Values estimated by a neural network for known or invented materials (not calculations):

[ML-r²SCAN+U] triclinic BeO10V4 (P-1), neutral Vac_V, under vanadium-rich conditions: E_f = 6.83 eV
[ML-r²SCAN+rVV10 with HSE06 band edges] BaMg2Sb2(0001) covered by Sn(110) (remark: this method failed a lab check): E_c − E_F at the interface = 0.74 eV
[ML-r2SCAN] Sc5Pt3 (P63/mcm), (0001) surface: E_vac − E_F = 3.20 eV
[ML-r²SCAN+rVV10] non-crystalline Si0.191B0.809:H (32 at.% H, mass density 1.875 g cm⁻³) (remark: a learned potential made the glass): energy of formation = 0.12 eV per atom